# Predictions of a model fitted to DFT for materials that may not exist (not simulated directly)

Zr5Si3N [P63/mcm], (11-23) surface plane / ML-GGA-PBEsol / surface energy σ 2.17 J/m^2